Surrogate-model predictions

cubic Sc2O3 (Ia-3), Mg on Sc's site next to a vacancy of O
functional: ML-predicted HSE06
pairing energy (positive if bound) for Mg_Sc (q = -1) + V_O (q = +1) ⇌ (Mg_Sc–V_O) (q = 0): 0.46 eV

cubic indium oxide, O monovacancy neighboring a vanadium interstitial defect
functional: ML-HSE06
pairing energy (positive if bound) for E_F = E_v + E_g/2: -1.62 eV

beryllium oxide (P63mc), Hf diffusing interstitially, wurtzite, charge state +4
functional: estimated r²SCAN
migration barrier: 2.8 eV

wurtzite gallium nitride, (C_Ga + Cl_N) complex
functional: ML-HSE06
remark: shallow levels aren't counted
E(0/+) - E_VBM: 3.06 eV

cubic diamond (carbon), (As_C + Na_i) complex
functional: ML-predicted HSE06
pairing energy (positive if bound) for As_C (q = +1) + Na_i (q = +1) ⇌ (As_C–Na_i) (q = +2): -1.29 eV

sinoite (disilicon dinitride oxide), (F_N + Zr_Si) complex
functional: estimated HSE06
pairing energy (positive if bound) for E_F = E_v + E_g/2: 1.11 eV

cubic boron arsenide (F-43m), (Ge_B + V_B) complex
functional: ML-HSE06
remark: shallow levels aren't counted
E(2−/−) - E_VBM: 1.19 eV

zincblende gallium arsenide (F-43m), (Si_As + Cu_i) complex
functional: ML-predicted HSE06
pairing energy (positive if bound) for Si_As (q = -1) + Cu_i (q = +1) ⇌ (Si_As–Cu_i) (q = 0): 0.55 eV

theta-alumina, (C_O + Hf_Al) complex
functional: surrogate HSE06
remark: shallow levels aren't counted
E_CBM - E(−/0): 2.46 eV

hafnon (hafnium silicate), (Lu_Hf + Se_O) complex
functional: ML-estimated HSE06
remark: shallow levels aren't counted
E(3−/−) - E_VBM: 7.23 eV

hexagonal lanthanum oxide, (Lu_La + H_i) complex
functional: ML-predicted HSE06
remark: shallow levels aren't counted
E(−/+) - E_VBM: 3.42 eV

α-SnO (P4/nmm), Zn on Sn's site next to interstitial Na
functional: ML-predicted HSE06
pairing energy (positive if bound) for Zn_Sn (q = -2) + Na_i (q = +1) ⇌ (Zn_Sn–Na_i) (q = -1): 0.73 eV